MnRh6In5 in Cmmm, (041) surface by ML-r²SCAN -> r²SCAN adsorption energy of H -0.60 eV
HfTa$_5$C$_6$(20$\bar{1}$) surface in #12 by an ML model of the study of adsorption in HSE06+D4 (starting from r2SCAN's structures) -> ΔE$_{ads}$(CO) at the HSE06-D4 level -1.10 eV
hafnium manganese carbide Hf3MnC4 in Pm-3m, cubic, (210)-oriented surface by ML-r²SCAN -> r²SCAN adsorption energy of H -0.86 eV
LaGaAl(0001) surface in #187 by an ML model of the study of adsorption in HSE06+D4 (starting from r2SCAN's structures) -> energy change on hydrogen adsorption using the HSE06 hybrid functional with Grimme's D4 dispersion -0.87 eV
La$_{26}$Be$_{33}$Zn$_6$Au$_{13}$(0001) surface in #189 by ML-RPBE -> carbon adsorption energy calculated with the RPBE functional 2.13 eV
Y$_2$Au$_2$Sn(100) surface in #127 by ML-RPBE -> hydrogen adsorption energy calculated with the RPBE functional -0.33 eV
Ca6Sc4SiP8 in C2, (40-1) surface by ML-r²SCAN -> CH$_3$ adsorption energy (r2SCAN) 0.10 eV
Rh$_6$InCu$_5$(110) surface in #59 by ML-RPBE -> hydrogen adsorption energy calculated with the RPBE functional -0.47 eV
Sr$_4$CrNb$_3$O$_{12}$(100) surface in #229 by an ML model of the study of adsorption in HSE06 (starting from r2SCAN's structures) -> HSE06 ΔE$_{ads}$(H) -0.46 eV
PbSc$_2$S$_4$(210) surface in #62 by an ML model of the study of adsorption in HSE06 (starting from r2SCAN+rVV10's structures) -> HSE06 ΔE$_{ads}$(S) 0.30 eV
ZrIrGa in P-62m, (11-21) surface by ML-RPBE -> nitrogen adsorption energy calculated with the RPBE functional -0.78 eV
OsSb$_3$(0001) surface in #166 by ML-RPBE -> nitrogen adsorption energy calculated with the RPBE functional 1.01 eV
YZr2 in Cmcm, (131) surface by ML-r²SCAN -> H$_2$O adsorption energy (r2SCAN) -1.15 eV
Ta$_2$Os$_6$C(110) surface in #225 by ML-RPBE -> hydrogen adsorption energy calculated with the RPBE functional -0.73 eV
MgIn$_3$Ga$_2$(110) surface in #123 by ML-r²SCAN -> r²SCAN adsorption energy of F -1.40 eV
platinum diselenide(0001) surface in #164 by ML-r²SCAN -> r²SCAN adsorption energy of O 2.62 eV
iridium disulfide(201) surface in #136 by ML-RPBE -> hydrogen adsorption energy calculated with the RPBE functional -0.43 eV
Cu3TaTe4 in Pc, (101) surface by ML-RPBE -> oxygen adsorption energy calculated with the RPBE functional 0.92 eV
Y$_3$Ni$_2$Ga$_7$(110) surface in #65 by ML-RPBE -> nitrogen adsorption energy calculated with the RPBE functional -0.67 eV
MnPd2Cu5 in Pbam, (100) surface by an ML model of the study of adsorption in HSE06 (starting from r2SCAN's structures) -> HSE06 ΔE$_{ads}$(O) 0.48 eV
Ni$_9$Sb$_6$As$_3$Ru$_2$Rh(131) surface in #12 by an ML model of the study of adsorption in HSE06+D4 (starting from r2SCAN+rVV10's structures) -> energy change on oxygen adsorption using the HSE06 hybrid functional with Grimme's D4 dispersion 0.79 eV
ScNaPd$_2$Se$_4$(100) surface in #131 by ML-RPBE -> *CO adsorption energy ΔE from RPBE -0.65 eV
Hf2Co2Zn in Immm, (112) surface by ML-RPBE -> *NH adsorption energy ΔE from RPBE -0.96 eV
Sr$_2$La$_2$Nb$_5$NiSe$_5$(001) surface in #123 by an ML model of the study of adsorption in HSE06+D4 (starting from r2SCAN's structures) -> energy change on nitrogen adsorption using the HSE06 hybrid functional with Grimme's D4 dispersion 0.52 eV